Calculated results with some random noise added

Compound  Symmetry  Case  Theory  Result
rock-salt MgO  -  gallium–lithium complex (Ga$_\text{Mg}$–Li$_\text{Mg}$)  approximate HSE  (-2/0) level relative to the valence band maximum 6.39 eV
ferroelectric orthorhombic HfO$_{2}$  -  silicon–oxygen complex (Si$_\text{Hf}$–O$_\text{i}$)  approximate HSE  (0/+1) level relative to the valence band maximum 1.58 eV
monoclinic ZrO$_{2}$  P2$_{1}$/c  niobium–silicon complex (Nb$_\text{Zr}$–Si$_\text{Zr}$)  approximate HSE  (0/+1) level relative to the valence band maximum 3.89 eV
sinoite (Si$_{2}$N$_{2}$O)  -  nitrogen–vacancy complex (N$_\text{O}$–V$_\text{O}$)  approximate HSE  (-2/-1) level relative to the valence band maximum 6.27 eV